Estimates from a network trained on simulations for possibly hypothetical materials (not first-principles results):

Q: What does ML-r²SCAN+rVV10 with HSE06 band edges give for a PdHg(101) contact to aluminum carbide (0001) (remark: this method failed a lab check)?
A: The E_c − E_F at the interface is 1.1 eV.

Q: What does ML-r²SCAN+rVV10 with HSE06 band edges give for a tungsten carbide (10-10) contact to strontium titanate (100) (remark: this method failed a lab check)?
A: The E_c − E_F at the interface is 1.3 eV.

Q: What does ML-r²SCAN+rVV10 with HSE06 band edges give for a Ti2AlN(0001) contact to aluminum nitride (11-20), lattice match 2 (remark: this method failed a lab check)?
A: The E_c − E_F at the interface is 2.2 eV.

Task: estimate the ML-r²SCAN+rVV10 with HSE06 band edges result for a diiron boride (001) contact to perovskite calcium stannate (100) (remark: this method failed a lab check).
Answer: E_c − E_F at the interface 0.2 eV

Q: What does ML-r²SCAN+rVV10 with HSE06 band edges give for Pm-3m HoMg(110) on P-43m Cu3VS4(110) (remark: this method failed a lab check; 4f levels left out)?
A: The E_c − E_F at the interface is 0.5 eV.

Task: estimate the ML-r²SCAN+rVV10 with HSE06 band edges result for a titanium carbide (100) contact to calcium peroxide (001) (remark: this method failed a lab check).
Answer: E_c − E_F at the interface 3.6 eV

Q: What does ML-r²SCAN+rVV10 with HSE06 band edges give for a cobalt monosilicide (100) contact to lithium bromide (100) (remark: this method failed a lab check)?
A: The E_c − E_F at the interface is 2.9 eV.

Task: estimate the ML-r²SCAN+rVV10 with HSE06 band edges result for a nickel antimonide (10-11) contact to cubic lanthanum oxide (110) (remark: this method failed a lab check).
Answer: E_c − E_F at the interface 1.8 eV

Task: estimate the ML-r²SCAN+rVV10 with HSE06 band edges result for a rhodium(111) contact to lithium selenide (111) (remark: this method failed a lab check).
Answer: E_c − E_F at the interface 1.3 eV

Q: What does ML-r²SCAN+rVV10 with HSE06 band edges give for a SmRh(100) contact to Bi2Te2S(0001) (remark: this method failed a lab check; 4f levels left out)?
A: The E_c − E_F at the interface is -0.5 eV.

Task: estimate the ML-r²SCAN+rVV10 with HSE06 band edges result for a Zr5Te6(10-10) contact to SrMg2As2(0001) (remark: this method failed a lab check).
Answer: E_c − E_F at the interface 0.9 eV

Q: What does ML-r²SCAN+rVV10 with HSE06 band edges give for a platinum(110) contact to copper indium oxide (11-20) (remark: this method failed a lab check)?
A: The E_c − E_F at the interface is 0.7 eV.

Q: What does ML-r²SCAN+rVV10 with HSE06 band edges give for a hexagonal cobalt(0001) contact to RbLaS2(10-14), lattice match 2 (remark: this method failed a lab check)?
A: The E_c − E_F at the interface is 0.8 eV.

Task: estimate the ML-r²SCAN+rVV10 with HSE06 band edges result for P63/mmc C(0001) on Fm-3m CaF2(111) (remark: this method failed a lab check).
Answer: E_c − E_F at the interface 4.3 eV

Q: What does ML-r²SCAN+rVV10 with HSE06 band edges give for a Co2MnSi(110) contact to lanthanum rhodate (110) (remark: this method failed a lab check)?
A: The E_c − E_F at the interface is 0.9 eV.

Q: What does ML-r²SCAN+rVV10 with HSE06 band edges give for P63/mmc Cr2AlC(0001) on C2/m Ga4GeO8(20-1), fit 2 (remark: this method failed a lab check)?
A: The E_c − E_F at the interface is 0.5 eV.

Q: What does ML-r²SCAN+rVV10 with HSE06 band edges give for Pm-3m FeCo(110) on Fm-3m CsH(100) (remark: this method failed a lab check)?
A: The E_c − E_F at the interface is 1.0 eV.

Q: What does ML-r²SCAN+rVV10 with HSE06 band edges give for a diplatinum silicide (100) contact to barium molybdate (001) (remark: this method failed a lab check)?
A: The E_c − E_F at the interface is 1.4 eV.

Q: What does ML-r²SCAN+rVV10 with HSE06 band edges give for Pm-3m CoGa(110) on R-3 ZnPdF6(01-12) (remark: this method failed a lab check)?
A: The E_c − E_F at the interface is 0.7 eV.

Task: estimate the ML-r²SCAN+rVV10 with HSE06 band edges result for an aluminum(110) contact to Ba3P2O8(0001) (remark: this method failed a lab check).
Answer: E_c − E_F at the interface 2.9 eV

Task: estimate the ML-r²SCAN+rVV10 with HSE06 band edges result for Fd-3m Ti2C(100) on P4/nmm SrTiN2(001) (remark: this method failed a lab check).
Answer: E_c − E_F at the interface 0.0 eV

Q: What does ML-r²SCAN+rVV10 with HSE06 band edges give for an Ag3Sn(001) contact to mercuric iodide (001) (remark: this method failed a lab check)?
A: The E_c − E_F at the interface is 0.0 eV.

Task: estimate the ML-r²SCAN+rVV10 with HSE06 band edges result for a copper(111) contact to Si3Ge(210) [diamond structure (310)] (remark: this method failed a lab check).
Answer: E_c − E_F at the interface 0.5 eV

Q: What does ML-r²SCAN+rVV10 with HSE06 band edges give for a scandium trialuminide (100) contact to tellurium dioxide (110) (remark: this method failed a lab check)?
A: The E_c − E_F at the interface is 1.6 eV.

Q: What does ML-r²SCAN+rVV10 with HSE06 band edges give for a diplatinum silicide (100) contact to lanthanum vanadate (001) (remark: this method failed a lab check)?
A: The E_c − E_F at the interface is 1.1 eV.

Task: estimate the ML-r²SCAN+rVV10 with HSE06 band edges result for an yttrium sesquicarbide (110) contact to InGaP2(001) [zincblende (100)], lattice match 2 (remark: this method failed a lab check).
Answer: E_c − E_F at the interface 0.8 eV

Q: What does ML-r²SCAN+rVV10 with HSE06 band edges give for Fd-3m ScNi2(111) on I-42d CdSnP2(110) (remark: this method failed a lab check)?
A: The E_c − E_F at the interface is 0.3 eV.

Task: estimate the ML-r²SCAN+rVV10 with HSE06 band edges result for a nickel germanide (001) contact to beryllium sulfide (110) (remark: this method failed a lab check).
Answer: E_c − E_F at the interface 1.7 eV

Task: estimate the ML-r²SCAN+rVV10 with HSE06 band edges result for a nickel carbide (01-12) contact to IGZO(11-20) (remark: this method failed a lab check).
Answer: E_c − E_F at the interface 0.2 eV

Q: What does ML-r²SCAN+rVV10 with HSE06 band edges give for P63/mmc La(0001) on F-43m AlP(110) (remark: this method failed a lab check)?
A: The E_c − E_F at the interface is 0.5 eV.

Q: What does ML-r²SCAN+rVV10 with HSE06 band edges give for a silver(100) contact to Sr3Se4(100) (Fdd2), lattice match 3 (remark: this method failed a lab check)?
A: The E_c − E_F at the interface is 0.6 eV.

Q: What does ML-r²SCAN+rVV10 with HSE06 band edges give for a hafnium dihydride (101) contact to zinc aluminum telluride (100) (remark: this method failed a lab check)?
A: The E_c − E_F at the interface is 1.1 eV.